Estimated by a model fitted to DFT

{"formula": "SiC", "sg": "F-43m", "case": "Ru migration by the interstitial mechanism, 3C, charge +1", "xc": "ML-r2SCAN meta-GGA", "migration barrier [eV]": 2.17}
{"formula": "tetragonal ZrO₂", "case": "diffusion of Zr-site Ge via Zr vacancies, 4- charge state", "xc": "ML-estimated r2SCAN meta-GGA", "migration barrier [eV]": 2.96}
{"formula": "MoS2", "sg": "P63/mmc", "case": "Ni migration by the interstitial mechanism, bulk 2H, charge +1", "xc": "ML-predicted HSE06 hybrid DFT", "migration barrier [eV]": 0.63}
{"formula": "anatase TiO₂", "case": "interstitial Mo (Moᵢ) diffusion, 6+ charge state", "xc": "ML-estimated r2SCAN meta-GGA", "migration barrier [eV]": 2.24}
{"formula": "Si3N4", "sg": "P63/m", "case": "As migration by the interstitial mechanism, β-phase, charge +3", "xc": "ML-r2SCAN meta-GGA", "migration barrier [eV]": 0.35}
{"formula": "zircon-type ZrSiO₄", "case": "interstitial Ni (Niᵢ) diffusion, 3+ charge state", "xc": "ML-predicted r2SCAN meta-GGA", "migration barrier [eV]": 0.66}
{"formula": "Y2O3", "sg": "Ia-3", "case": "Co migration by the interstitial mechanism, bixbyite, charge -1", "xc": "estimated r2SCAN meta-GGA", "migration barrier [eV]": 1.18}
{"formula": "α-quartz GeO₂", "case": "interstitial Ag (Agᵢ) diffusion, 2+ charge state", "xc": "ML-estimated r2SCAN meta-GGA", "migration barrier [eV]": 0.23}
{"formula": "ZnTe", "case": "interstitial vanadium diffusion, 2+ charge state", "xc": "ML-predicted r2SCAN meta-GGA", "migration barrier [eV]": 1.27}
{"formula": "zinc-blende ZnS", "case": "interstitial As (Asᵢ) diffusion, 3+ charge state", "xc": "surrogate r2SCAN meta-GGA", "migration barrier [eV]": 1.17}
{"formula": "GaN", "sg": "P63mc", "case": "Nb migration by the interstitial mechanism, wurtzite, charge +2", "xc": "ML-estimated r2SCAN meta-GGA", "migration barrier [eV]": 1.44}
{"formula": "Al2O3", "sg": "R-3c", "case": "Ni migration by the interstitial mechanism, corundum, charge +1", "xc": "ML-estimated HSE06 hybrid DFT", "migration barrier [eV]": 1.97}
{"formula": "orthorhombic Si₂N₂O", "case": "interstitial Cu (Cuᵢ) diffusion, 2+ charge state", "xc": "ML-predicted r2SCAN meta-GGA", "migration barrier [eV]": 0.43}
{"formula": "monoclinic HfO₂", "case": "diffusion of O-site As via O vacancies, 1+ charge state", "xc": "ML-estimated r2SCAN meta-GGA", "migration barrier [eV]": 2.84}
{"formula": "AlAs", "case": "interstitial O (Oᵢ) diffusion, 2- charge state", "xc": "estimated HSE06 hybrid DFT", "migration barrier [eV]": 2.06}
{"formula": "wurtzite BeO", "case": "diffusion of O-site As via O vacancies, 1+ charge state", "xc": "ML-estimated r2SCAN meta-GGA", "migration barrier [eV]": 3.18}